Surrogate-model predictions

[ML-r2SCAN+rVV10] P63/mmc C (0001)/Pnnm CuSe2 (101) junction: work of separation = 0.3 J/m2
[ML-r2SCAN+rVV10] Au (001) on top of SrSnO3 (001) (remark: this method failed a lab check: a work of adhesion's change between two substrates): work of separation = 1.2 J/m2
[ML-r2SCAN+rVV10] AgMg (110) on top of NbC (110) (remark: this method has passed no lab check, and failed one on pairs that react): work of separation = 2.6 J/m2
[ML-r2SCAN+rVV10] Cmcm YSi (111)/Cmcm Pd3Te2 (010) junction: work of separation = 2.3 J/m2
[ML-r2SCAN+rVV10] P63/mmc Ti2AlN (0001)/P312 SrGeTeO6 (0001) junction (remark: this method failed a lab check: work of separation): work of separation = 0.5 J/m2
[ML-r2SCAN+rVV10] P-4m2 InGaSb2 (100) [zincblende (110)]/Pn-3m Ag2O (100) junction: work of separation = 1.5 J/m2
[ML-r2SCAN+rVV10] P4/mmm Ba2Nb5O9(001) on Fddd TiSi2(010): work of separation = 1.2 J/m2
[ML-r2SCAN+rVV10] Fd-3m LuIr2 (110)/Pm-3m BaSnO3 (110) junction (remark: this method failed a lab check: work of separation): work of separation = 3 J/m2